Surrogate-model predictions

| Formula | Functional | Remark | W_sep [J/m2] |
|---|---|---|---|
| orthorhombic Hf3AlN (001)/orthorhombic copper diselenide (010) | ML-r2SCAN+rVV10 | - | 3.04 |
| cubic palladium (111)/hexagonal hafnium (0001) | ML-r2SCAN+rVV10 | - | 5.48 |
| P6/mmm NdGa2(0001) on P63/mmc TaS2(0001) | ML-r2SCAN+rVV10 | - | 2.42 |
| orthorhombic Y4C5 (100)/cubic LaRu2 (100) | ML-r2SCAN+rVV10 | - | 2.31 |
| P63/mmc V2AlC(0001) on Pm-3n V3Si(111) | ML-r2SCAN+rVV10 | - | 4.72 |
| orthorhombic Na3AgO2 (001)/cubic zinc sulfide (100) | ML-r2SCAN+rVV10 | - | 1.1 |
| orthorhombic Ru2Si (010)/rhombohedral BiAlO3 (11-20) | ML-r2SCAN+rVV10 | this method failed a lab check: work of separation | 2.39 |
| R-3m Bi(01-15) on I41md TaAs(103) | ML-r2SCAN+rVV10 | - | 0.79 |
| Pnma SnSe(100) on P-3m1 La2O3(01-11) | ML-r2SCAN+rVV10 | - | 0.6 |
| platinum (001)/polar orthorhombic hafnia-type hafnium oxide (110) stack | ML-r2SCAN+rVV10 | this method failed a lab check: a work of adhesion's change between two substrates | 1.79 |
| P4/mmm BaNb7O9(001) on Fd-3m Si(100) | ML-r2SCAN+rVV10 | this method failed a lab check: work of separation | 1.13 |
| Cmcm NiB(010) on F-43m TaRuSb(110) | ML-r2SCAN+rVV10 | this method failed a lab check: work of separation | 2.83 |
| P4/mmm FePd(101) on R-3m CuRhO2(11-20) | ML-r2SCAN+rVV10 | this method failed a lab check: work of separation | 2.62 |
| tungsten (110) (Im-3m)/cubic yttrium dodecaboride (110) | ML-r2SCAN+rVV10 | - | 5.23 |
| tetragonal Nb5Se4 (100)/rhombohedral strontium nitride bromide (0001) | ML-r2SCAN+rVV10 | this method failed a lab check: work of separation | 0.63 |
| orthorhombic nickel monoboride (110)/cubic copper(I) iodide (100) | ML-r2SCAN+rVV10 | this method failed a lab check: work of separation | 1.08 |
| cubic Cu3Au (111)/tetragonal tungsten disilicide (001) | ML-r2SCAN+rVV10 | - | 3.06 |
| Fd-3m ZnFe2O4(110) on Fm-3m BaTe(100) | ML-r2SCAN+rVV10 | - | 1.04 |
| cubic barium selenide (100)/cubic lutetium nitride (100) | ML-r2SCAN+rVV10 | - | 0.54 |
| Fm-3m NdTe(100) on Fm-3m TaN(100) | ML-r2SCAN+rVV10 | - | 1.37 |
| cubic lithium (111)/tetragonal SrNb4O6 (001) | ML-r2SCAN+rVV10 | - | 1.78 |
| Sr(111) on SrHfO3(001) (orthorhombic perovskite structure) | ML-r2SCAN+rVV10 | this method failed a lab check: a work of adhesion's change between two substrates | 0.92 |
| Pnma Nb2C(201) on Fm-3m MgO(100) | ML-r2SCAN+rVV10 | this method failed a lab check: work of separation | 1.68 |
| cubic silicon (110)/cubic iron monosilicide (110) | ML-r2SCAN+rVV10 | - | 3.24 |